Surrogate-model predictions

surrogate r2SCAN+rVV10 run on Au(001) on MgO(110) (rock salt structure) (remark: this method failed a lab check: a work of adhesion's change between two substrates) finished: work of separation = 1.4 J/m²
surrogate r2SCAN+rVV10 run on P-6c2 BaTiSi3O9(0001) on P-3m1 Nd2O2Se(0001) finished: work of separation = 1.5 J/m²
surrogate r2SCAN+rVV10 run on Pmmn TaNi3(100) on Pm-3m TmAu(111) finished: work of separation = 3.3 J/m²
surrogate r2SCAN+rVV10 run on YRh2(110) on HgIn(01-12) finished: work of separation = 2.7 J/m²
surrogate r2SCAN+rVV10 run on Nb2C(0001)–Sn(100) interface (remark: this method has passed no lab check, and failed one on pairs that react) finished: work of separation = 3.3 J/m²
surrogate r2SCAN+rVV10 run on corundum-structured In2O3(01−12)–Ag(001) interface (remark: this method failed a lab check: a work of adhesion's change between two substrates) finished: work of separation = 1.3 J/m²
surrogate r2SCAN+rVV10 run on F-43m GaAs(111)B on R-3m KPrTe2(0001) finished: work of separation = 0.5 J/m²
surrogate r2SCAN+rVV10 run on YIr2(100) on MoSi2(001) finished: work of separation = 4.1 J/m²
surrogate r2SCAN+rVV10 run on PtCoO2(0001) on Ca2PI(0001) (remark: this method failed a lab check: work of separation) finished: work of separation = 1.3 J/m²
surrogate r2SCAN+rVV10 run on ZrRh3(100) on Ir(100) finished: work of separation = 6.4 J/m²
surrogate r2SCAN+rVV10 run on Cmcm Pd3Te2(010) on F-43m SiC(110) (remark: this method failed a lab check: work of separation) finished: work of separation = 2.2 J/m²
surrogate r2SCAN+rVV10 run on P4/mmm Sr2Nb5O9(001) on P63/mmc AgCoO2(10-10) (remark: this method failed a lab check: work of separation) finished: work of separation = 1.4 J/m²
surrogate r2SCAN+rVV10 run on Pm-3m HoHg(110) on I4/mcm Nb5Si3(101) finished: work of separation = 2.9 J/m²
surrogate r2SCAN+rVV10 run on Lu(10-11) on TiB2(0001) finished: work of separation = 5.2 J/m²
surrogate r2SCAN+rVV10 run on I4/mmm TaNi2(001) on Pmn21 Ag3PS4(010) (remark: this method failed a lab check: work of separation) finished: work of separation = 2.5 J/m²
surrogate r2SCAN+rVV10 run on TaB(010) on ScPO4(110) (remark: this method failed a lab check: work of separation) finished: work of separation = 1.9 J/m²
surrogate r2SCAN+rVV10 run on VN(100) on MoP(0001) finished: work of separation = 3.7 J/m²
surrogate r2SCAN+rVV10 run on Nb2AlC(0001) on Nb5N6(0001) finished: work of separation = 2.6 J/m²
surrogate r2SCAN+rVV10 run on Ni(100) on Ca4Al6O13(100) (remark: this method failed a lab check: work of separation) finished: work of separation = 0.9 J/m²
surrogate r2SCAN+rVV10 run on Ag2BaSnS4(001) on InSb(110) finished: work of separation = 0.3 J/m²
surrogate r2SCAN+rVV10 run on RhSi(100) on Nd2O3(0001) (remark: this method failed a lab check: work of separation) finished: work of separation = 1.3 J/m²
surrogate r2SCAN+rVV10 run on LaMg(100) on Ti6Ge5(010) finished: work of separation = 2.4 J/m²
surrogate r2SCAN+rVV10 run on Ti3B4(001) on CaF2(110) (remark: this method failed a lab check: work of separation) finished: work of separation = 1 J/m²
surrogate r2SCAN+rVV10 run on ZnO(10-10) on CuSbS2(001) finished: work of separation = 0.7 J/m²
surrogate r2SCAN+rVV10 run on Ag2SO4(001) on SiSe2(100) finished: work of separation = 0.3 J/m²
surrogate r2SCAN+rVV10 run on Fm-3m VN(100) on P63/mmc Zr(0001) finished: work of separation = 3.5 J/m²
surrogate r2SCAN+rVV10 run on Fm-3m Cu(111) on F-43m LiAlSi(110) (remark: this method failed a lab check: work of separation) finished: work of separation = 2.3 J/m²
surrogate r2SCAN+rVV10 run on Si-terminated Mo5Si3(110)–In(101) interface (remark: this method has passed no lab check, and failed one on pairs that react) finished: work of separation = 1.5 J/m²
surrogate r2SCAN+rVV10 run on SrVO3(110)–Os(0001) interface (remark: this method has passed no lab check, and failed one on pairs that react) finished: work of separation = 1.4 J/m²
surrogate r2SCAN+rVV10 run on Mg(10-10) on TaN(10-11) [P-62m] finished: work of separation = 2.1 J/m²
surrogate r2SCAN+rVV10 run on LuMg(100) on Hf5Ge3(10-10) finished: work of separation = 3.1 J/m²
surrogate r2SCAN+rVV10 run on Zr(0001) on CuAu(001) finished: work of separation = 4 J/m²